These calculated values have been blurred a little, so none is exact

Si2N2O, Fe interstitial [+2], orthorhombic, unpaired electrons: 4 / approximate r2SCAN / kinetic barrier to long-range diffusion (along [0 0 1]) 0.71 eV
wurtzite AlN, Mg on Al's site next to interstitial H / approximate HSE06 / +1/0 ionization level above the VBM 0.44 eV
monoclinic HfO2 (P21/c), Lu in place of one Hf atom paired with Ta substituting for Hf / approximate HSE06 / binding energy evaluated at mid-gap 0.39 eV
zinc-blende GaP (F-43m), Si on the Ga sublattice immediately neighbouring a vacant P site / approximate HSE06 (remark: Si_Ga–v_P can rearrange into a lower defect) / location of ε(0/-1) above the valence band edge 1.23 eV
rutile GeO2, N at a site normally held by O in the first coordination shell of N occupying one O site / approximate HSE06 / binding energy (positive if they attract) (between neutral defects) 0.16 eV
α-Al2O3, nearest-neighbor pair of nitrogen at an oxygen site and substitutional fluorine on the oxygen sublattice / approximate HSE06 / transition level below conduction band (0/-2) -0.13 eV
Hf0.5Zr0.5O2 in hafnia's polar orthorhombic form, with Hf and Zr in alternate (001) planes, Al_Hf-N_O pair / approximate HSE06 (remark: the host may rearrange around Al_Hf–N_O(+6); Al_Hf–N_O(+6) may not be converged; the host may rearrange around Al_Hf(+1); the host may rearrange around N_O(+5); N_O(+5) may not be converged) / charge-conserving binding energy for Al_Hf(+1) + N_O(+5) → Al_Hf–N_O(+6) 3.99 eV
diamond, nearest-neighbour pair of As at a site normally held by C and As on the C sublattice / approximate HSE06 (remark: As_C–As_C(0) has rearranged away from the named sites; the host may rearrange around As_C–As_C(0); As_C–As_C(0) may not be converged; As_C–As_C(-1) has rearranged away from the named sites; the host may rearrange around As_C–As_C(-1); As_C–As_C(-1) may not be converged) / ε(0/-1) referenced to the valence band edge 4.3 eV